# A fitted model's guesses for materials that may not exist (not first-principles results)

| compound | symmetry | case | method | remark | transition level above valence band (+1/0) [eV] |
|---|---|---|---|---|---|
| Ga<sub>7</sub>BN<sub>8</sub> | Cm | tin on the gallium site (Sn<sub>Ga</sub>) | ML-r²SCAN with HSE06 band edges | further charges may be stable | 3.3 |